Estimated by a model fitted to DFT

compound  space group  case  theory  remark  result
4H-SiC  P63mc  Al on C's site next to Be on Si's site  ML-HSE06  shallow levels aren't counted  ε(-1/-2) referenced to the valence band edge 2.19 eV
baddeleyite-type HfO2  -  interstitial H atom in the first coordination shell of an interstitial C atom  surrogate HSE06  shallow levels aren't counted  +1/-1 thermodynamic level (from VBM) 3.12 eV
cubic Sc2O3  Ia-3  Li_Sc substitutional defect immediately neighbouring C substituting for Sc  ML-HSE06  shallow levels aren't counted  -3/-5 level, VBM-referenced 5.32 eV
theta-Al2O3  C2/m  substitutional Ga on the Al site directly beside the Sn-on-Al substitution  ML-predicted HSE06  shallow levels aren't counted  +1/-1 ionization level above the VBM 5.09 eV